Estimates, from a fitted model

# ML-estimated a-axis lattice constant [ångströms]; ML-estimated volume per atom [Å³]; ML-estimated volume modulus [GPa]
GeN2OPt (P42/m) 6.03 13.42 92
Ti5.061Ge2.477Al0.3234Ga0.1386 (P63/mcm) 7.9 16.22 131
Dy2Ir2S7 (Fd-3m) 9.8 18.70 114
OSb (Pm-3m) 3.52 16.75 71
DySiAu (P63mc) 4.29 19.84 108
Sc2Ni (I4/mmm) 7.5 18.94 84
Bi3Nb (I4/mmm) 5.62 26.8 57
Ca3CdMnO6 (R-3c) 9.2 12.29 136
As9Er26Ru8 (P4/mbm) 9.7 22.8 82
Ir3O8Sn (Ia-3) 6.30 10.91 279
Cr2Hg2SF6 (Fd-3m) 10.6 14.82 61
Dy2Sn4Ti3 (P41212) 7.4 22.2 88
Cu2Zn0.78Co0.22SnS4 (I-4) 5.45 19.95 71
C3InN (Pm-3m) 4.51 13.16 84
Co4Hf3NdSb9 (Im-3) 8.5 20.9 106
CrH6Mo (R-3) 4.84 7.10 75